These calculated values have been blurred a little, so none is exact.

Entry for the Mg-for-Ga or Mg-for-In substitution at the heterointerface of In0.5Ga0.5As on (001)-oriented InP (0.72 x 10^14 cm^-2): approximate r2SCAN segregation energy (from the interior of In0.5Ga0.5As) = about 0.1 eV.
In the case of interstitial lithium at the interface of germanium grown on (001)-oriented Si0.25Ge0.75 (0.79 x 10^14 cm^-2) (remark: the alloy is an ordered stand-in), the segregation energy (from the interior of Ge) from approximate r2SCAN is about 0.0 eV.
For a system consisting of Cl as an interstitial at the interface of GaP on Si(001) (1.69×10¹⁴ per cm²), the approximate HSE06 segregation energy (from the interior of Si) is about -0.07 eV.
Note that the approximate r2SCAN unrelaxed work of separation for a-HfSiO4 with a crystalline Zn3Ru overlayer, with 4.5 interfacial O atoms per nm² (remark: a learned potential made the glass) is about 1.85 J/m².
For reference, the approximate HSE06 with spin–orbit coupling shift of the electron barrier for an amorphous Ti0.33(Si,Ge)0.67 contact to Si0.5Ge0.5 (sample 2) with one Ge atom in the film (site 1, coordinated to 1 Ti and 4 Ge) replaced by Sb is about -0.1 eV.
The approximate PBE0 data give the transition level above valence band (0/-2) for interstitial O next to interstitial O in bixbyite In2O3 (Ia-3) as 2.7 eV.
According to approximate HSE06, the transition level below conduction band (-1/-2) for substitutional Ti on the Hf site in HfO2 (hafnium(IV) oxide) (No. 29) equals 0.85 eV.
The entry for a GeH/In2Se3-tet van der Waals heterostructure (remark: this method failed a lab check: barrier for holes) records the approximate r2SCAN+rVV10 with HSE06 band edges hole barrier from the lower sheet into the upper as -0.5 eV.
Based on approximate r2SCAN, the migration barrier (in all three dimensions) for diffusion of interstitial Cr in zincblende zinc telluride (No. 216, 1+ charge state, unpaired electrons: 5) is estimated at about 0.58 eV.
For Ge in place of Ga or In at the interface of In0.5Ga0.5As on InP(001) (1.43×10¹⁴ per cm²), the segregation energy (from the interior of InP) expected from approximate HSE06 is about -0.2 eV.
